Surrogate-model predictions

surrogate r²SCAN gives Si-vacancy-assisted migration of Si-site Fe in 4H-silicon carbide (charge state -2) a migration barrier of 3.47 eV.

ML-predicted HSE predicts that Li on Hf's site next to a vacancy of O in monoclinic HfO2 (space group P21/c) has an E<sub>b</sub> for (Li<sub>Hf</sub>–V<sub>O</sub>) (q = -3) formed from Li<sub>Hf</sub> (q = -3) + V<sub>O</sub> (q = 0) (energy released on pairing) of 0.22 eV.

estimated HSE predicts that La replacing Cu next to La replacing Cu (La<sub>Cu</sub>–La<sub>Cu</sub>) in copper(I) oxide (space group Pn-3m, no. 224) (remark: shallow levels aren't counted) has an E<sub>c</sub> − ε(+2/+1) of 0.73 eV.

estimated HSE predicts that La on Ga's site next to W on Ga's site in zinc-blende GaAs (space group F-43m) (remark: shallow levels aren't counted) has an ε(0/−1) − E<sub>v</sub> of 1.29 eV.

ML-estimated HSE predicts that a vacancy of O next to interstitial Li in wurtzite ZnO (space group P63mc) has an E<sub>b</sub> for (V<sub>O</sub>–Li<sub>i</sub>) (q = +1) formed from V<sub>O</sub> (q = 0) + Li<sub>i</sub> (q = +1) (energy released on pairing) of 0.1 eV.

ML-predicted HSE gives Mo replacing In next to Ti replacing In (Mo<sub>In</sub>–Ti<sub>In</sub>) in bixbyite indium(III) oxide (remark: shallow levels aren't counted) an E<sub>c</sub> − ε(+3/+2) of 0.53 eV.

surrogate HSE gives As on Si's site next to F on Si's site in diamond cubic Si (space group Fd-3m) an E<sub>b</sub> for neutral defects (energy released on pairing) of 1.86 eV.

ML-HSE predicts that Si replacing O next to an interstitial Cu atom (Si<sub>O</sub>–Cu<sub>i</sub>) in sapphire (aluminum oxide) (remark: shallow levels aren't counted) has an E<sub>c</sub> − ε(+8/+6) of 7.01 eV.

ML-predicted HSE predicts that As on O's site next to In on Zr's site in monoclinic ZrO2 (space group P21/c) (remark: shallow levels aren't counted) has an ε(+6/+4) − E<sub>v</sub> of 0.98 eV.

surrogate HSE predicts that Re replacing Ga next to Y replacing Ga (Re<sub>Ga</sub>–Y<sub>Ga</sub>) in gallium(III) nitride has an E<sub>b</sub> for (Re<sub>Ga</sub>–Y<sub>Ga</sub>) (q = +3) formed from Re<sub>Ga</sub> (q = +3) + Y<sub>Ga</sub> (q = 0) (energy released on pairing) of 0.07 eV.

surrogate HSE predicts that P replacing O next to a Sc vacancy (P<sub>O</sub>–V<sub>Sc</sub>) in cubic scandia (remark: shallow levels aren't counted) has an E<sub>c</sub> − ε(+4/+2) of 3.34 eV.

estimated HSE gives a Sn vacancy next to an interstitial Li atom (V<sub>Sn</sub>–Li<sub>i</sub>) in alpha-stannous oxide (space group P4/nmm, no. 129) an E<sub>b</sub> for (V<sub>Sn</sub>–Li<sub>i</sub>) (q = -1) formed from V<sub>Sn</sub> (q = -2) + Li<sub>i</sub> (q = +1) (energy released on pairing) of 1.48 eV.

estimated HSE gives Mg replacing Ce next to P replacing Ce (Mg<sub>Ce</sub>–P<sub>Ce</sub>) in ceria (cerium dioxide) (space group Fm-3m, no. 225) an E<sub>b</sub> for neutral defects (energy released on pairing) of 2.86 eV.

ML-predicted r²SCAN predicts that Zr-vacancy-assisted migration of Zr-site Pd in rock-salt zirconium mononitride has a migration barrier of 3.07 eV.

surrogate HSE predicts that O on N's site next to Sc on Si's site in beta-Si3N4 (space group P63/m) has an E<sub>b</sub> for Fermi energy at mid-gap (energy released on pairing) of 1.61 eV.

estimated HSE gives substitutional Si next to an interstitial Ni atom (Si<sub>C</sub>–Ni<sub>i</sub>) in cubic diamond (carbon) (remark: shallow levels aren't counted) an ε(+1/0) − E<sub>v</sub> of 2.17 eV.

ML-estimated HSE predicts that Nb replacing Ga next to Ti replacing Ga (Nb<sub>Ga</sub>–Ti<sub>Ga</sub>) in beta-gallium(III) oxide (space group C2/m, no. 12) has an E<sub>b</sub> for (Nb<sub>Ga</sub>–Ti<sub>Ga</sub>) (q = 0) formed from Nb<sub>Ga</sub> (q = 0) + Ti<sub>Ga</sub> (q = 0) (energy released on pairing) of 0.03 eV.

ML-estimated HSE predicts that Ge replacing Zn next to Si replacing In (Ge<sub>Zn</sub>–Si<sub>In</sub>) in IGZO (space group P2/m, no. 10) (atomically ordered alloy) has an E<sub>b</sub> for (Ge<sub>Zn</sub>–Si<sub>In</sub>) (q = +3) formed from Ge<sub>Zn</sub> (q = +2) + Si<sub>In</sub> (q = +1) (energy released on pairing) of -0.43 eV.

estimated HSE gives B migration by the interstitial mechanism in GeO2 (space group P42/mnm) (rutile, charge +1) a migration barrier of 1.4 eV.

ML-estimated HSE gives La replacing Zr next to Mn replacing Si (La<sub>Zr</sub>–Mn<sub>Si</sub>) in zircon-type ZrSiO<sub>4</sub> (remark: shallow levels aren't counted) an ε(+1/0) − E<sub>v</sub> of 0.98 eV.

estimated HSE gives Hf on B's site next to Si on N's site in h-BN (space group P63/mmc) an E<sub>b</sub> for neutral defects (energy released on pairing) of 3.3 eV.

ML-predicted HSE gives Be on La's site next to Na on La's site in hexagonal La2O3 (space group P-3m1) an E<sub>b</sub> for (Be<sub>La</sub>–Na<sub>La</sub>) (q = -5) formed from Be<sub>La</sub> (q = -3) + Na<sub>La</sub> (q = -2) (energy released on pairing) of -0.47 eV.

ML-HSE gives Al replacing Hf next to Na replacing Zr (Al<sub>Hf</sub>–Na<sub>Zr</sub>) in HZO (space group Pc, no. 7) (atomically ordered alloy) an E<sub>b</sub> for (Al<sub>Hf</sub>–Na<sub>Zr</sub>) (q = -2) formed from Al<sub>Hf</sub> (q = -1) + Na<sub>Zr</sub> (q = -1) (energy released on pairing) of 0.84 eV.

estimated HSE predicts that Y on Si's site next to interstitial N in α-quartz SiO2 (space group P3221) has an E<sub>b</sub> for neutral defects (energy released on pairing) of 2.89 eV.